compound, functional, remark, electron barrier [eV]
cubic ZrIr3 (100)/rhombohedral CdCN2 (01-12), ML-r²SCAN+rVV10 with HSE06 band edges, this method failed a lab check, 1.82
P4/mbm Nb3Si2(100) on P63/mmc CuAlO2(10-10), ML-r²SCAN+rVV10 with HSE06 band edges, this method failed a lab check, 1.23